Machine-learning estimates, not calculations

With ML-predicted HSE06, we obtain for the 1NN complex of interstitial K with an extra Na atom between lattice sites in alpha-quartz SiO2 (remark: shallow levels aren't counted) a transition level above valence band (+2/0) of 5.13 eV.

Calculations on Zr in interstitial configuration in the +4 charge state in GaN (wurtzite) with ML-estimated r2SCAN yield an activation energy for migration of 1.64 eV.